ML-r²SCAN gives PdAuSi in P-62m an electron-phonon resistivity at 300 K of 26.5 μΩ·cm.

ML-r²SCAN predicts that RhZrTe<sub>4</sub> in Pmn2<sub>1</sub> has an electron-phonon resistivity at 300 K of 110 μΩ·cm.

ML-r²SCAN gives Pu<sub>3</sub>AsSe<sub>2</sub> in Immm an electron-phonon resistivity at 300 K of 53 μΩ·cm.

ML-r²SCAN gives Dy<sub>2</sub>Pd<sub>2</sub>In in P4/mbm an electron-phonon resistivity at 300 K of 32.8 μΩ·cm.

ML-PBEsol predicts that LiCuP in P4/nmm has an electron-phonon resistivity at 300 K of 15.3 μΩ·cm.

ML-r²SCAN predicts that Zr<sub>5</sub>Sb<sub>3</sub> in P4/mmm has an electron-phonon resistivity at 300 K of 54 μΩ·cm.

ML-r²SCAN gives Zn<sub>6</sub>Co<sub>2</sub>GePd<sub>2</sub> in Fd-3m an electron-phonon resistivity at 300 K of 34.1 μΩ·cm.

ML-PBEsol predicts that Ba5Ca4Ga4Ni3Pd in P1 has an electron-phonon resistivity at 300 K of 149 μΩ·cm.

ML-r²SCAN predicts that Al3Zn4Mo9 in C2 has an electron-phonon resistivity at 300 K of 57 μΩ·cm.

ML-PBEsol gives In<sub>2</sub>SbSe<sub>5</sub> in P2/c an electron-phonon resistivity at 300 K of 143 μΩ·cm.

ML-PBEsol predicts that BaIrSi in P2<sub>1</sub>3 has an electron-phonon resistivity at 300 K of 58 μΩ·cm.

ML-r²SCAN predicts that InSnAs in Imm2 has an electron-phonon resistivity at 300 K of 26.4 μΩ·cm.